Estimated by a model fitted to DFT

We ran ML-estimated r²SCAN+rVV10 on a cubic ZrB₁₂(100)/tetragonal Cr₅B₃(001) junction and found that its W_sep is 6.2 J/m².

We ran ML-estimated r²SCAN+rVV10 on an orthorhombic Hf₃AlN(001)/hexagonal Pd₂Si(11-21) junction and found that its W_sep is 3.6 J/m².

We ran ML-estimated r²SCAN+rVV10 on a fcc Ag(110)/trigonal MgAl₂C₂(0001) junction (remark: this method failed a lab check: work of separation) and found that its W_sep is 1.6 J/m².

When a hexagonal Hf(0001)/rhombohedral ScCl₃(0001) junction is calculated with ML-estimated r²SCAN+rVV10 (remark: this method failed a lab check: work of separation), the W_sep is 0.6 J/m².

We ran ML-estimated r²SCAN+rVV10 on a cubic ScB₁₂(111)/rhombohedral Ni₃C(01-12) junction and found that its W_sep is 4.9 J/m².

When P42/mnm TiO2(100) on I-42d SiO2(001) is calculated with ML-estimated r²SCAN+rVV10, the W_sep is 1.7 J/m².

When a hexagonal TiSe(10-10)/matlockite-type PbBrF(001) junction is calculated with ML-estimated r²SCAN+rVV10 (remark: this method failed a lab check: work of separation), the W_sep is 0.2 J/m².

We ran ML-estimated r²SCAN+rVV10 on Pa-3 PdSb2(100) on Fm-3m TiC(100) and found that its W_sep is 1 J/m².

When NiAl(110) on B-ended MgB2(0001) (aluminium diboride structure) is calculated with ML-estimated r²SCAN+rVV10 (remark: this method has passed no lab check, and failed one on pairs that react), the W_sep is 4.1 J/m².

We ran ML-estimated r²SCAN+rVV10 on a tetragonal Zr₂Si(101)/orthorhombic ScSi(111) junction and found that its W_sep is 3.3 J/m².

When a TiSi2-type RuAl₂(001)/cubic Li₃Sb(111) junction is calculated with ML-estimated r²SCAN+rVV10, the W_sep is 1.1 J/m².

We ran ML-estimated r²SCAN+rVV10 on a tetragonal LaOCl(001)/orthorhombic CaZrO₃(010) junction and found that its W_sep is 0.7 J/m².

When a cubic Laves phase PrPt₂(100)/cubic La(100) junction is calculated with ML-estimated r²SCAN+rVV10, the W_sep is 3 J/m².

When C2/m BiSe2(100) on P-4m2 InGaP2(001) [zincblende (100)] is calculated with ML-estimated r²SCAN+rVV10, the W_sep is 0.9 J/m².

When a tetragonal NbP(001)/cubic ZrN(100) junction is calculated with ML-estimated r²SCAN+rVV10, the W_sep is 5 J/m².

We ran ML-estimated r²SCAN+rVV10 on a rhombohedral MoB₂(10-11)/orthorhombic CaSO₄(100) junction (remark: this method failed a lab check: work of separation) and found that its W_sep is 0.8 J/m².

When a fcc Al(100)/cubic Pd₃Sn(110) junction is calculated with ML-estimated r²SCAN+rVV10, the W_sep is 4 J/m².

When a tetragonal TiAl(001)/tetragonal WB(001) junction is calculated with ML-estimated r²SCAN+rVV10, the W_sep is 5.7 J/m².

When a cubic NiAl(110)/fcc Au(100) junction is calculated with ML-estimated r²SCAN+rVV10, the W_sep is 2.9 J/m².

We ran ML-estimated r²SCAN+rVV10 on a ZrSi2-type HfGe₂(010)/rock-salt NaH(100) junction (remark: this method failed a lab check: work of separation) and found that its W_sep is 0.9 J/m².

When Re(0001) on Hf-ended HfB2(0001) (aluminium diboride structure) is calculated with ML-estimated r²SCAN+rVV10 (remark: this method has passed no lab check, and failed one on pairs that react), the W_sep is 5.2 J/m².

When a hexagonal CrSb(10-10)/tetragonal Nb₅Se₄(110) junction is calculated with ML-estimated r²SCAN+rVV10, the W_sep is 0.9 J/m².

When a monoclinic BiO₂(100)/antifluorite K₂Te(110) junction is calculated with ML-estimated r²SCAN+rVV10, the W_sep is 0.8 J/m².

When a hexagonal Ti₅Si₃(0001)/rock-salt HoS(100) junction is calculated with ML-estimated r²SCAN+rVV10, the W_sep is 2 J/m².